## LaScO3 [Pnma], neutral La vacancy, La-rich
ML-r2SCAN meta-GGA results
change of net moment: 1.1 μB

## Mn2SbSe2 [P63/mmc, no. 194], point defect V_Sb^{0}, antimony-rich environment
ML-r²SCAN+rVV10 results
change of net moment: 0.2 μB

## BaPt2Si2 [P21/c, no. 14], point defect V_Si^{0}, silicon-rich environment
ML-r2SCAN meta-GGA results
change of net moment: 0.0 μB

## InC2 [P-3, no. 147], point defect V_In^{0}, indium-rich environment
ML-r2SCAN meta-GGA results
change of net moment: 0.0 μB